Learned estimates of DFT results (not calculations).

Formula	Space group	System	Method	Remark	Result
Sc<sub>2</sub>(SO<sub>3</sub>)<sub>3</sub>	Pmc2<sub>1</sub>, No. 26	-	ML-r²SCAN	-	electronic contribution to the dielectric constant from r2SCAN 3.06
Ba5CuO	C2/c	-	ML-r²SCAN	-	plasma frequency 1.26 eV
In2AsN	I4/mcm	(112) surface	ML-PBEsol	-	vacuum work function 4.71 eV
Ni<sub>3</sub>B/AlGaN<sub>2</sub>(10-10) stack	-	-	ML-r²SCAN with HSE06 band edges	this method failed a lab check	n-type Schottky barrier height 1.90 eV
TiAl<sub>3</sub>(112) [I4/mmm]/BiTaO<sub>4</sub>(010) [Pnna] interface	-	-	ML-r²SCAN+rVV10 with HSE06 band edges	this method failed a lab check	n-type Schottky barrier height 1.35 eV
HfSO<sub>5</sub>	C2/c, No. 15	-	ML-r²SCAN	-	modulus of rigidity 51 GPa
melt-quenched amorphous Te<sub>61</sub>Ga<sub>32</sub>Ge<sub>7</sub>	-	-	ML-r²SCAN+D3	a learned potential made the glass	energy of formation (E<sub>form</sub>) -0.21 eV atom⁻¹
Li in the Al matrix (T = 450 K)	-	-	ML-r²SCAN	-	grain boundary segregation free energy -0.23 eV
scandium indium nickel oxide (Sc<sub>3</sub>InNi<sub>4</sub>O<sub>10</sub>)	P-3, No. 147	-	ML-r²SCAN+U	-	CBM effective mass 0.71 m0
CdSiN<sub>2</sub>	I-42d, No. 122	nitrogen antisite on the silicon site (NSi)	ML-HSE06	further charges may be stable	(0/+) donor level above the valence band 2.24 eV
ZrSe<sub>2</sub> monolayer in contact with MoSi<sub>2</sub>(110)	-	-	ML-r²SCAN+rVV10 with HSE06 band edges	this method failed a lab check	n-type Schottky barrier height 0.28 eV
Pm-3m SrTiO3(110) on I41/amd ScVO4(110)	-	-	ML-r²SCAN+rVV10 with HSE06 band edges	-	valence band offset E<sub>v</sub>(SrTiO<sub>3</sub>) − E<sub>v</sub>(ScVO<sub>4</sub>) 0.77 eV